Surrogate-model predictions

Crystal  Theory  Remark  Work of separation [J/m^2]
film of tetragonal W$_{2}$B(001) on mullite-type Bi$_{2}$Al$_{4}$O$_{9}$(100)  surrogate r²SCAN+rVV10  this method failed a lab check: work of separation  0.76
P4/mmm CoPt(001) on I-42d AgGaS2(110)  surrogate r²SCAN+rVV10  this method failed a lab check: work of separation  2.53
Fm-3m Co(111) on Pnma GeS(100)  surrogate r²SCAN+rVV10  this method failed a lab check: work of separation  1.55
film of cubic Cu$_{3}$VS$_{4}$(110) on cubic CuI(110)  surrogate r²SCAN+rVV10  -  0.53
P6222 NbSi2(10-11) on P-3m1 PtTe2(0001)  surrogate r²SCAN+rVV10  -  1.2
P4132 Nb3Al2C(100) on Pca21 ZrO2(100)  surrogate r²SCAN+rVV10  this method failed a lab check: work of separation  2.22
film of rhombohedral CsICl$_{2}$(10$\bar{1}$1) on tetragonal BaWO$_{4}$(101)  surrogate r²SCAN+rVV10  -  0.31
film of rhombohedral BaSiF$_{6}$(11$\bar{2}$0) on wurtz-stannite Cu$_{2}$HgSiS$_{4}$(010)  surrogate r²SCAN+rVV10  -  0.24
film of tetragonal NbAs(001) on trigonal BaMg$_{2}$Sb$_{2}$(0001)  surrogate r²SCAN+rVV10  this method failed a lab check: work of separation  2.05
Fd-3m LaRu2(100) on F-43m ZnTe(100)  surrogate r²SCAN+rVV10  this method failed a lab check: work of separation  1.85
film of cubic TaC(100) on cubic LuPd(100)  surrogate r²SCAN+rVV10  -  2.78
film of cubic Mo$_{3}$Ge(111) on trigonal InSiTe$_{3}$(0001)  surrogate r²SCAN+rVV10  this method failed a lab check: work of separation  2.52
film of rhombohedral Sb(0001) on foordite SnNb$_{2}$O$_{6}$(001)  surrogate r²SCAN+rVV10  this method failed a lab check: work of separation  0.3
film of rhombohedral Ti$_{5}$Al$_{2}$C$_{3}$(0001) on trigonal Co$_{2}$AlSi$_{2}$(11$\bar{2}$0)  surrogate r²SCAN+rVV10  -  4.27
film of orthorhombic Pd$_{2}$B(010) on hexagonal Mg(10$\bar{1}$0)  surrogate r²SCAN+rVV10  -  2.54
Pmmn RuB2(100) on P42/mnm ZnF2(100)  surrogate r²SCAN+rVV10  this method failed a lab check: work of separation  1.29